Estimates, from a fitted model

compound | ML-estimated Knoop hardness [HV]
MoIr₂ 779
Rb₄Ge₂₃ 342
Ta0.6V0.4C 3381
PrMoNbZr (Im3̄m) 290
Zn2O 286
LaSrAsS (P4/nmm) 345
Ir3Ge2 873
Ta₂AsSiSn₂ (I4̄2d) 648
Bi₂Sn₂Te₂S₃ 76
Ru0.89Os0.0736Fe0.0064Rh0.03As2 993
OsFeTa 1482
CeC1.9Ge0.1 (I4/mmm) 671
Mn₂.₇₄Nb₀.₂₆ 768
SnTi₃Si₂ (P6₃/mmc) 856
SiH₄ 99
Mn₁.₅₈Re₀.₅₇Pt₅B₂ 561